α-Al(110) on a face-centered cubic Pd(100) substrate, lattice match 3
functional: ML-r2SCAN+rVV10
remark: this method failed a lab check
ideal work of separation (W_sep): 5.07 J m-2

rhombohedral Y₆WO₁₂(011̄2) on an orthorhombic BaNb₂O₆(010) substrate
functional: ML-r2SCAN+rVV10
remark: this method failed a lab check
ideal work of separation (W_sep): 1.75 J m-2

cubic LiBr(100) on a hexagonal MoC(101̄0) substrate, lattice match 2
functional: ML-r2SCAN+rVV10
remark: this method failed a lab check
ideal work of separation (W_sep): 0.43 J m-2

NiAs-type RhTe(101̄0) on a cubic InP(110) substrate
functional: ML-r2SCAN+rVV10
remark: this method failed a lab check
ideal work of separation (W_sep): 0.91 J m-2

body-centered cubic V(100) on a monoclinic NdS₂(011) substrate
functional: ML-r2SCAN+rVV10
remark: this method failed a lab check
ideal work of separation (W_sep): 2.83 J m-2

α-SrBr₂(001) on a SiC(100) [F4̄3m] substrate
functional: ML-r2SCAN+rVV10
remark: this method failed a lab check
ideal work of separation (W_sep): 1.13 J m-2

CaCu5-type ThIr₅(112̄1) on a ferroelectric orthorhombic HfO₂(100) substrate
functional: ML-r2SCAN+rVV10
remark: this method failed a lab check
ideal work of separation (W_sep): 2.16 J m-2

Fm-3m Al(111) on Fm-3m TiN(100)
functional: ML-r2SCAN+rVV10
remark: this method failed a lab check
ideal work of separation (W_sep): 1.27 J m-2

orthorhombic Na₂S₅(110) on a cubic CdS(110) substrate
functional: ML-r2SCAN+rVV10
remark: this method failed a lab check
ideal work of separation (W_sep): 0.39 J m-2

trigonal SiTe₂(0001) on a SiO₂(001) [P4₁2₁2] substrate
functional: ML-r2SCAN+rVV10
remark: this method failed a lab check
ideal work of separation (W_sep): 0.66 J m-2

hexagonal MgB₂(101̄1) on a B3 BeTe(110) substrate, lattice match 3
functional: ML-r2SCAN+rVV10
remark: this method failed a lab check
ideal work of separation (W_sep): 0.91 J m-2

Pnma Sb2Se3(101) on P63/mmc K3P(0001)
functional: ML-r2SCAN+rVV10
remark: this method failed a lab check
ideal work of separation (W_sep): 0.68 J m-2

Pca21 ZrO2(100) on Pnma BaI2(001)
functional: ML-r2SCAN+rVV10
remark: this method failed a lab check
ideal work of separation (W_sep): 0.57 J m-2

rhombohedral BaTiF₆(101̄0) on an orthorhombic Sb₂Se₃(100) substrate
functional: ML-r2SCAN+rVV10
remark: this method failed a lab check
ideal work of separation (W_sep): 0.17 J m-2

cubic ScSb(100) on a tetragonal GeO₂(100) substrate
functional: ML-r2SCAN+rVV10
remark: this method failed a lab check
ideal work of separation (W_sep): 0.96 J m-2

α-W(111) on an orthorhombic MoO₃(100) substrate
functional: ML-r2SCAN+rVV10
remark: this method failed a lab check
ideal work of separation (W_sep): 2.80 J m-2